Surrogate-model predictions

1. CuAu(101)/Zr-terminated orthorhombic perovskite-structured SrZrO3(101) stack: estimated r2SCAN+rVV10 (remark: this method failed a lab check: a work of adhesion's change between two substrates) work of separation 0.9 J/m²
2. Ti2GaC(0001)/Ta2GaC(0001): estimated r2SCAN+rVV10 work of separation 5.6 J/m²